Surrogate-model predictions

When cubic cadmium selenide (100)/sodium arsenide (0001) is calculated with ML-estimated r2SCAN+rVV10, the work of separation per unit area is 1 J/m^2.